{"compound": "single-layer SnSe contacted by TiN (100)", "method": "ML-r2SCAN+rVV10 with HSE06 band edges", "remark": "this method failed a lab check", "electron barrier [eV]": 0.09}
{"compound": "Ca3ZrO4", "space_group": "P4/mmm", "method": "ML-r2SCAN", "shear modulus [GPa]": 94}
{"compound": "Cu3Au (111) on top of Ti-terminated Ti2AlC (0001) (211 MAX structure)", "method": "ML-r2SCAN+rVV10", "remark": "this method failed a lab check", "work of separation [J/m²]": 4.18}
{"compound": "AgTiS2", "space_group": "R-3m", "method": "ML-r2SCAN", "shear modulus [GPa]": 22.1}
{"compound": "amorphous Si21As6Se54Te19", "method": "ML-r2SCAN+rVV10", "remark": "a learned potential made the glass", "formation energy [eV/atom]": -0.22}
{"compound": "SrCaZn2", "space_group": "R3m", "system": "neutral Sr vacancy, Sr-rich", "method": "ML-r2SCAN", "formation energy [eV]": 1.86}
{"compound": "crystalline Ti3VN4 on amorphous HfSiO4 with 2 O/nm² between them", "method": "ML-r2SCAN", "remark": "a learned potential made the glass; this method failed a lab check", "effective work function [eV]": 4.82}
{"compound": "amorphous Si0.79La0.18Ti0.03Ox", "method": "ML-r2SCAN", "remark": "a learned potential made the glass", "estimated gap with tail states [eV]": 4.04}